ML-r2SCAN+rVV10 gives the nickel germanide (210)/strontium(111) interface (remark: this method failed a lab check) a contact angle of 0 degrees.
ML-r2SCAN predicts that rhombohedral ScAlWO6 (No. 166) has a vibrational free energy (100 K) of 75.9 meV/atom.